Every entry in this file is a machine-learned estimate of what the listed functional would return, not a calculated or measured result. Some random noise has been added.

ML-r2SCAN | Gd3Si5 (AlB2 type with ordered vacancies) on SiGe(110) with the Ni_i defect at the interface (remark: an idealized interface) | segregation energy | -2.9 eV
The short answer is that the ML-HSE06 neutral-pair binding energy (positive when the pair is more stable than its separate neutral parts) for Na substituting for Ge as a nearest neighbour of a single Cd atom replacing Ge in Ge (Fd-3m) is 1.7 eV.
For a defect pair in litharge-type SnO with one Ta atom in place of a host Sn atom next to one Sb atom in place of a host Sn atom, ML-HSE06 gives the binding energy (cost of moving the two defects far apart, all species neutral) as 0.6 eV.
The ML-r2SCAN+rVV10 number for the work of separation after relaxation of the TiN(001)/TiSi-ended Ti5Si3(0001) (Mn5Si3 structure) boundary decorated with Cl impurities at 1.3e15 cm⁻² (remark: this method has passed no lab check, and failed one on pairs that react) is 1.6 J/m2.
According to ML-r2SCAN, the best-site segregation energy for an interface between YB2 (relaxed from COD 1510853) and Si(001) containing Sn on a host lattice site (remark: an idealized interface) equals -0.8 eV.
